{"compound": "Y₃In₉Fe₄Pd₈", "space_group": "Pmmm", "method": "ML-DFT-r2SCAN", "net spin moment [μ_B/atom]": 0.00}